A fitted model's guesses for possibly hypothetical materials (not first-principles results).

CdSb₂Te (R3m); ML-r²SCAN+rVV10 shifted to the HSE06 gap; refractive index at 589 nm (along c) 4.54
CsRb2HPo (P4/mmm); ML-r²SCAN+rVV10 shifted to the HSE06 gap; refractive index at 589 nm (along c) 2.21
HfCl₄ (Pca2₁); ML-r²SCAN+rVV10 shifted to the HSE06 gap; refractive index at 589 nm (along c) 1.90
SnCa₂S₄ (Fddd); ML-r²SCAN+rVV10 shifted to the HSE06 gap; refractive index at 589 nm (along c) 2.33
BSnAsS (P3m1); ML-r²SCAN+rVV10 shifted to the HSE06 gap; refractive index at 589 nm (along c) 3.65
CdFrClF₂ (P4mm); ML-r²SCAN+rVV10 shifted to the HSE06 gap; refractive index at 589 nm (along c) 1.69
ScCs₃Sb₂ (R3m); ML-r²SCAN+rVV10 shifted to the HSE06 gap; refractive index at 589 nm (along c) 3.22
LaCuO2 (R-3m); ML-r²SCAN shifted to the HSE06 gap; refractive index at 589 nm (along c) 2.04
VBa₂O₃F₂ (Pnma); ML-r²SCAN shifted to the HSE06 gap; refractive index at 589 nm (along c) 1.81
PbGeInCl₆ (P3̄1c); ML-r²SCAN shifted to the HSE06 gap+SOC; refractive index at 589 nm (along c) 2.22
Cs4Co2PAs (Amm2); ML-r²SCAN+rVV10 shifted to the HSE06 gap; refractive index at 589 nm (along c) 3.23
BaGePdO₃ (C2/m); ML-r²SCAN shifted to the HSE06 gap; refractive index at 589 nm (along c) 2.19
In₄PbBaO₈ (Imm2); ML-r²SCAN shifted to the HSE06 gap+SOC; refractive index at 589 nm (along c) 2.23
H₃Pb₂C₃Se₉F₇ (P4̄2m); ML-r²SCAN+rVV10 shifted to the HSE06 gap; refractive index at 589 nm (along c) 2.40
PtBa₂I₂ (P1̄); ML-r²SCAN shifted to the HSE06 gap; refractive index at 589 nm (along c) 2.88
Hf2N2S (P63/mmc); ML-r²SCAN shifted to the HSE06 gap; refractive index at 589 nm (along c) 2.85